# Neural-network predictions for real and hypothetical materials

[an ML model of a dielectric-dependent hybrid + SOC] junction between SrHf0.5Sn0.5O3 and YAl0.5Sc0.5O3, (001) orientation, at the in-plane lattice constant of BiScO3 (remark: this method failed a lab check): valence-band offset (first layer minus the second layer) = -0.67 eV
[an ML model of a dielectric-dependent hybrid + SOC] junction between β-(Al0.25Ga0.75)2O3 and β-Al0.75In0.25GaO3, (−201) orientation, at the in-plane lattice constant of β-AlGaO3 (remark: this method failed a lab check): valence-band offset (first layer minus the second layer) = -0.15 eV
[an ML model of a dielectric-dependent hybrid + SOC] β-Al0.5Ga1.5O3/β-AlIn0.5Ga0.5O3 on β-Al1.5In0.5O3(001) (remark: this method failed a lab check): valence-band offset (first layer minus the second layer) = -0.01 eV
[an ML model of a dielectric-dependent hybrid + SOC] NaSbO3/LaAl0.5Sc0.5O3 on Ca0.5Pb0.5Zr0.5Ge0.5O3(001) (remark: this method failed a lab check): valence-band offset (first layer minus the second layer) = -0.68 eV